{"formula": "Cu2CoTa", "sg": "P4/mmm, No. 123", "xc": "ML-DFT-r2SCAN", "shear modulus [GPa]": 69}
{"formula": "scheelite-type strontium chromate(VI)", "xc": "ML-DFT-r2SCAN", "static εr": 9.6}
{"formula": "NbAg3Se2S2", "sg": "Cmm2, No. 35", "xc": "ML-r2SCAN and r2SCAN+rVV10", "ε∞": 5.18}
{"formula": "Sc(0001)–TiSi2(111) (C49 structure) interface", "xc": "ML-r2SCAN+rVV10", "remark": "this method failed a lab check", "work of separation [J m⁻²]": 3.41}
{"formula": "AuCo2", "sg": "Pnma, No. 62", "xc": "ML-DFT-r2SCAN", "plasma frequency ωp [eV]": 5.57}
{"formula": "K21Sm5Hf3Sb16", "sg": "R3", "xc": "ML-r2SCAN+rVV10", "formation energy from the elements [eV/atom]": -0.75}
{"formula": "Cu4ZrY5", "sg": "P4/mmm, No. 123", "xc": "ML-DFT-HSE06", "estimated band gap Eg [eV]": 0.00}
{"formula": "Pb2Cu5Hf8(1 3 1) slab", "sg": "Cmmm, No. 65", "xc": "ML-r2SCAN+rVV10", "surface energy γ [J m⁻²]": 1.79}